1. melt-quenched amorphous tin niobium tungsten oxide (Nb/(Sn+Nb+W) = 0.21, W/(Sn+Nb+W) = 0.08): ML-r2SCAN+rVV10 (remark: a learned potential made the glass) mass density 6.10 g/cm3
2. AcBr2F (R3m): ML-DFT-r2SCAN modulus of rigidity (G) 11.4 GPa
3. melt-quenched amorphous tungsten zinc silicon gallium oxide (Zn/(W+Zn+Si+Ga) = 0.31, Si/(W+Zn+Si+Ga) = 0.22, Ga/(W+Zn+Si+Ga) = 0.16): ML-r2SCAN with HSE06's shift (remark: a learned potential made the glass; this method failed a lab check) estimated optical band gap Eg from the Tauc plot 4.36 eV
4. AuSc2NpO8 (C2/m), Fe on Sc's site: ML-DFT-HSE06 (remark: further charges may be stable) (0/-1) CTL above the VBM 1.46 eV
5. actinium rhodium silicide (AcRhSi) (P63/mmc), (10-12)-oriented surface: ML-RPBE CO adsorption energy (RPBE) -1.43 eV
6. Fr2Pb2Ge2O7 (P-3): ML-DFT-r2SCAN effective mass of holes 4.8 m_0
7. strontium gallium tantalum oxide (SrGaTaO5) (C2/c), Ti_Ta defect: ML-DFT-HSE06 (remark: further charges may be stable) (0/-1) CTL above the VBM 1.13 eV
8. Re3Al2B (P4132), (110) surface: ML-DFT-r2SCAN vacuum work function 4.58 eV
9. K2SrV2O4 (Cm), (31-2) surface: ML-DFT-r2SCAN surface energy γ 0.53 J/m2
10. barium ruthenium oxide (Ba2RuO3) (Immm), (001)-oriented surface: ML-DFT-r2SCAN surface energy γ 0.53 J/m2
11. amorphous Mg37Sr26Ni24Ge13 oxide: ML-r2SCAN+rVV10 (remark: a learned potential made the glass) mass density 4.19 g/cm3
12. Na6O9S2 (Fm-3m): ML-DFT-r2SCAN effective mass of holes 22.4 m_0
13. Be3Zn4Si3O12Se (P21/c): ML-DFT-r2SCAN high-frequency dielectric constant 3.10
14. amorphous Al80Si12Cu8 oxide: ML-r2SCAN with HSE06's shift (remark: a learned potential made the glass; this method failed a lab check) estimated optical band gap Eg from the Tauc plot 4.70 eV
15. strontium hafnium osmium silicide (SrHf3Os4Si12) (Imm2), (010)-oriented surface: ML-DFT-r2SCAN surface energy γ 1.58 J/m2
16. scandium oxyiodide (ScOI) (Pmmn): ML-r2SCAN+rVV10 effective mass of holes 0.76 m_0